{"compound": "TaCr₄Ga intermetallic", "space_group": "F4̄3m, #216", "method": "ML-r²SCAN", "reflectance dip wavelength [nm]": 476}
{"compound": "Pt5AuZn4", "space_group": "P4/mmm", "method": "ML-r²SCAN", "imaginary part of the interband dielectric function at 0.5 eV": 33.8}
{"compound": "SbTa5Nb6", "space_group": "Immm", "method": "ML-r²SCAN", "reflectance dip wavelength [nm]": 463}
{"compound": "As₆Li₁₈Se₂₅", "space_group": "P1, #1", "method": "ML-r2SCAN+rVV10", "elastic modulus [GPa]": 27.2}
{"compound": "RaLaCuO4", "space_group": "I4mm", "method": "ML-r²SCAN", "estimated bandgap volume deformation potential αV [eV]": 0.19}
{"compound": "C₁₂H₆Li₂O₄", "space_group": "P2₁/c, #14", "system": "substitutional phosphorus impurity at the carbon site", "method": "ML-r2SCAN+rVV10 with HSE06 band edges", "remark": "further charges may be stable", "donor level (+/0) below Ec [eV]": 1.53}
{"compound": "Zr2HgIn3", "space_group": "Cmmm", "method": "ML-r²SCAN", "smallest principal Drude plasma energy ħω_p [eV]": 3.62}
{"compound": "CaSr₂ intermetallic", "space_group": "I4/mmm, #139", "method": "ML-r²SCAN", "longitudinal sound velocity [km s⁻¹]": 3.11}
{"compound": "La₃Ag₂Zn₇ intermetallic", "space_group": "R3̄m, #166", "method": "ML-r²SCAN", "imaginary part of the interband dielectric function at 0.75 eV": 67}
{"compound": "strontium scandium fluoride (SrSc₂F₈)", "space_group": "C2/m, #12", "method": "ML-r²SCAN", "estimated direct gap Eg^dir [eV]": 6.41}
{"compound": "F₁₂In₂NaNb₄Pb", "space_group": "R3̄m, #166", "method": "ML-r²SCAN", "magnetization M [μB/atom]": 0.000}
{"compound": "YNbBO3Au", "space_group": "P3", "method": "ML-r²SCAN", "density ρ [g/cm^3]": 7.30}